# Approximate values from a learned model for materials that may not exist (not simulated directly)

With ML-HSE, we obtain for SrAlF5 (space group P212121) an electronic contribution to the dielectric constant of 2.1.
Calculations on melt-quenched amorphous Ta0.86Y0.14O1.31N0.7 with ML-r2SCAN with HSE06's shift (remark: a learned potential made the glass; this method failed a lab check) yield a predicted optical gap E_opt from Tauc extrapolation of 3.4 eV.
Calculations on a film of monoclinic LuNbO4(110) on orthorhombic InBr(010) with ML-r2SCAN+rVV10 (remark: this method failed a lab check) yield a work per unit area to separate the interface into two free surfaces of 0.7 J/m².
Calculations on CdS/Hg0.5Zn0.5Se0.6875Te0.3125, strained to In0.125Al0.875As (001) with ML-HSE06 + spin-orbit coupling (remark: this method failed a lab check) yield a VBO (first layer − the second layer) of -1.3 eV.
With ML-r²SCAN, we obtain for Sr2AlO4 (space group I4/mmm, tetragonal) a predicted band gap of 0.0 eV.
With ML-r2SCAN+rVV10, we obtain for a film of monoclinic TaAs2(20-1) on tetragonal GeO2(100) (remark: this method failed a lab check) a work per unit area to separate the interface into two free surfaces of 0.7 J/m².
With ML-r²SCAN, we obtain for SrAl2CrFe5As (space group P21/m, monoclinic) a predicted band gap of 0.0 eV.
With ML-r²SCAN, we obtain for NbZrPt (space group F-43m, cubic) a predicted band gap of 0.0 eV.
Calculations on an oxygen interstitial (O(i)) in Pb3(AsO4)2 (space group C2/c, monoclinic) (optimal growth conditions for forming the defect) with ML-r2SCAN with HSE06 band edges (remark: further charges may be stable) yield a midgap formation energy of 1.2 eV.
With ML-r2SCAN+rVV10, we obtain for a neutral missing potassium atom (v(K)) in Cs2KSb2Cl9 (space group P-3m1, trigonal) (in the potassium-rich limit) a formation enthalpy of 4.4 eV.
Calculations on YGa8Mn7O24 (space group P-3m1, trigonal) with ML-r2SCAN+U yield a predicted band gap of 0.9 eV.
With ML-r2SCAN, quasi-harmonic to first order, we obtain for Ta3Sb4 (space group C2/m) a r2SCAN-calculated average linear thermal expansivity at T = 300 K of 9 10⁻⁶/K.
With ML-r2SCAN with HSE06 band edges, we obtain for AuGa2 on α-Ga2O3(0001) (remark: this method failed a lab check) an electron barrier height of 1.0 eV.
With ML-r²SCAN, we obtain for a neutral missing lanthanum atom (v(La)) in KLaO2 (space group R-3m, rhombohedral) (in the lanthanum-rich limit) a formation enthalpy of 12.4 eV.
Calculations on a TaW/a-ZrO2 gate stack with ML-r²SCAN (remark: a learned potential made the glass; this method failed a lab check) yield an effective work function of 4.0 eV.
With ML-r2SCAN+rVV10 with HSE06 band edges, we obtain for the tetragonal Bi2O2Se(112)/tetragonal MgAs4(100) interface a VBO (film − the substrate) of -0.9 eV.